## Fd-3m MgAl2O4(100) on Pa-3 PtP2(110)
ML-r2SCAN+rVV10 with HSE06 band edges results
valence-band offset (MgAl₂O₄ minus PtP₂): -3.33 eV

## Sm4Fe8B7As4C in I4/mmm
ML-r2SCAN results
r2SCAN plasma frequency: 1.84 eV